Estimated by a model fitted to DFT

Si2N2O [Cmc21], F_O substitutional defect as a nearest neighbour of Cl at a site normally held by N by ML-HSE06 → binding energy (positive if they attract) (Fermi level at mid-gap) 1.08 eV
polar orthorhombic HfO2 [Pca21], single Ti atom replacing Hf adjacent to K at an interstitial site by surrogate HSE06 → binding energy for E_F pinned at the conduction band's bottom 0.22 eV
quartz (SiO2) [P3221], 1NN complex of Sn at a site normally held by Si with N at an interstitial site by ML-predicted HSE06 → equilibrium binding energy at the valence band's top 0.42 eV
α-Al2O3, Ca at an Al site paired with Sn at an Al site by surrogate HSE06 → binding energy (attraction positive) for Ca_Al(+1) + Sn_Al(+1) → Ca_Al–Sn_Al(+2) -0.04 eV
hexagonal GaN, C replacing a N atom next to F on the N site by ML-estimated HSE06 → binding energy (positive if they attract) (C_N(-1) + F_N(0) → C_N–F_N(-1)) 0.42 eV
diamond-cubic Ge [Fd-3m], C on Ge's site next to La on Ge's site by surrogate HSE06 → reaction energy gain for C_Ge(0) + La_Ge(0) → C_Ge–La_Ge(0) 1.06 eV
3C-SiC [F-43m], interstitial Cl next to interstitial Na by estimated HSE06 → binding energy (positive if they attract) (Cl_i(-1) + Na_i(+1) → Cl_i–Na_i(0)) 0.9 eV
diamond cubic Si, Au on Si's site next to Pd on Si's site by ML-HSE06 → binding energy (Fermi level at the valence band's top) 1.24 eV
quartz-type GeO2, single Be atom replacing Ge adjacent to the Ga_Ge substitutional defect by ML-estimated HSE06 → binding energy (positive if they attract) (Be_Ge(0) + Ga_Ge(-1) → Be_Ge–Ga_Ge(-1)) 0.63 eV
beta-Ga2O3, F_O substitutional defect next to Ga at an interstitial site by ML-predicted HSE06 → binding energy (positive if they attract) (F_O(+1) + Ga_i(+1) + 2 e⁻ → F_O–Ga_i(0)) 0.32 eV
bulk 2H-WS2, Cd substituting for W paired with a Li_W substitution by ML-predicted HSE06 → defect-pair binding energy for Cd_W(0) + Li_W(0) → Cd_W–Li_W(0) 1.44 eV
rock-salt MgO, complex of Na on the Mg site and a Co atom at an interstitial site by estimated HSE06 → pair binding energy (Na_Mg(-1) + Co_i(+1) → Na_Mg–Co_i(0)) 0.67 eV
wurtzite AlN [P63mc], nearest-neighbour pair of the C_Al substitutional defect and Cl on the N sublattice by ML-HSE06 → binding energy for E_F pinned at the conduction band's bottom 5.22 eV
ZrSiO4 [I41/amd], Re in place of one Zr atom next to S replacing an O atom by ML-predicted HSE06 → charge-neutral pair binding energy 0.61 eV
beta-Si3N4, Be on Si's site next to interstitial Be by surrogate HSE06 → binding energy for Be_Si(-2) + Be_i(0) → Be_Si–Be_i(-2) 0.67 eV
bixbyite In2O3 [Ia-3], Ca on In's site next to interstitial F by ML-predicted HSE06 → binding energy at E_F = the conduction band's bottom -0.02 eV
zinc-blende GaAs [F-43m], Br on As's site next to interstitial Be by ML-HSE06 → binding energy (positive if they attract) (Br_As(+2) + Be_i(0) → Br_As–Be_i(+2)) 0.55 eV
hexagonal La2O3, C occupying one O site paired with a single Sb atom replacing La at nearest-neighbour distance by ML-HSE06 → binding energy (attraction positive) for C_O(-1) + Sb_La(0) → C_O–Sb_La(-1) 1.48 eV
zinc-blende SiGe, Pt at a Si site beside an Al atom occupying a Ge site, an ordered alloy by surrogate HSE06 → binding energy of the -2 complex 0.01 eV
InGaZnO4 [P2/m], empty In lattice site and Zr on the In sublattice side by side, an ordered alloy by ML-estimated HSE06 → energy released by the reaction Zr_In(+1) + v_In(0) → Zr_In–v_In(+1) 0.49 eV
bulk hexagonal BN, nearest-neighbor pair of scandium at a boron site and hafnium substituting for boron by estimated HSE06 → binding energy (positive if they attract) (Hf_B(-1) + Sc_B(-1) → Hf_B–Sc_B(-2)) 0.74 eV
wurtzite ZnO, Li-on-Zn substitution directly beside the Se_O substitutional defect by surrogate HSE06 → fixed-charge binding energy (q = +3) 2.62 eV
cubic diamond (C), 1NN complex of Pt on the C sublattice with Li substituting for C by ML-HSE06 → fixed-charge binding energy (q = -1) 6.7 eV
rutile (TiO2), C on O's site next to interstitial H by ML-HSE06 → pair binding energy at total charge +1 0.81 eV
bixbyite Sc2O3, Li on Sc's site next to interstitial H by estimated HSE06 → pair binding energy for a Fermi level at mid-gap 1.23 eV
monoclinic ZrO2, Cu on Zr's site next to Si on Zr's site by estimated HSE06 → complex binding energy for total charge +2 0.68 eV
zinc-blende InP, Cl_P-N_P pair by ML-predicted HSE06 → binding energy (positive if they attract) (Fermi level at the conduction band's bottom) 0.27 eV
rhombohedral LaAlO3, Na atom occupying an Al site beside substitutional N on the O sublattice by ML-predicted HSE06 → reaction energy gain for N_O(+1) + Na_Al(-2) → N_O–Na_Al(-1) 0.97 eV